Properties predicted by machine learning for real and hypothetical materials

crystal & space group & case & theory & result \\
\hline
(010) Nb6I13F surface & C222_1, #20 & - & an ML model of the study of adsorption in HSE06+D4 (starting from r²SCAN's structures) & E_ads(F) from HSE06+D4 -0.09 eV \\
(011) BaAu5Si2 surface & Immm, #71 & - & ML-r²SCAN & DFT-r2SCAN HCOO adsorption energy -2.44 eV \\
(111) ScAl2 surface & Fddd, #70 & - & ML-RPBE & sulfur adsorption energy calculated with the RPBE functional -2.20 eV \\
(110) Ba2Sn2W3S7 surface & Cmc2_1, #36 & - & ML-RPBE & hydrogen adsorption energy calculated with the RPBE functional 0.14 eV \\
(100) Sr3MgSb5Pd4 surface & I4mm, #107 & - & an ML model of the study of adsorption in HSE06 (starting from r²SCAN's structures) & ΔE_Cl* (HSE06) -1.70 eV \\
(10-10) BaCu2Ga3 surface & P6/mmm, #191 & - & ML-RPBE & hydrogen adsorption energy calculated with the RPBE functional -0.11 eV \\
Sc5Se6S2 & P4332 & (100) surface & ML-RPBE & DFT-RPBE OH adsorption energy 0.07 eV \\
Lu3Ga5O12 (lutetium gallium garnet) & Ia-3d, #230 & (110) facet & an ML model of the study of adsorption in HSE06+D4 (starting from r²SCAN's structures) & E_ads(H) from HSE06+D4 -1.45 eV \\
(0001) Co3H surface & P-3m1, #164 & - & ML-RPBE & nitrogen adsorption energy calculated with the RPBE functional 0.02 eV \\
(311) Sr2Ir2O7 surface & Fd-3m, #227 & - & ML-RPBE & hydrogen adsorption energy calculated with the RPBE functional -1.58 eV \\
(0001) TlPbO3 surface & R-3, #148 & - & ML-r²SCAN & r²SCAN adsorption energy of H -1.15 eV \\
(10-11) beta-Pd2As surface & - & - & an ML model of the study of adsorption in HSE06 (starting from r²SCAN's structures) & CH3 adsorption energy (HSE06) 0.83 eV \\
(001) SrIr2P2 surface & Pnma, #62 & - & ML-RPBE & DFT-RPBE HCOO adsorption energy -2.29 eV \\
(110) LiIrO3 surface & F-43m, #216 & - & an ML model of the study of adsorption in HSE06+D4 (starting from r²SCAN's structures) & E_ads(O) from HSE06+D4 2.08 eV \\
(10-11) CaZnHf2O6 surface & R-3, #148 & - & an ML model of the study of adsorption in HSE06 (starting from r²SCAN's structures) & ΔE_H* (HSE06) 0.94 eV \\
(110) La4Ir6O19 surface & I23, #197 & - & an ML model of the study of adsorption in HSE06+D4 (starting from r²SCAN's structures) & E_ads(S) from HSE06+D4 -1.36 eV \\